# Neural-network predictions for known or invented materials (not calculations)

[ML-DFT-r2SCAN] RbNi₄(BO₃)₃ (Cc), at 300 K: isotopically pure lattice thermal conductivity = 2.68 W m-1 K-1
[ML-DFT-r2SCAN] Si₂CO₂ (C2), temperature: 300: r2SCAN-BTE orientationally averaged lattice thermal conductivity at 300 K in the isotopically pure limit = 51 W m-1 K-1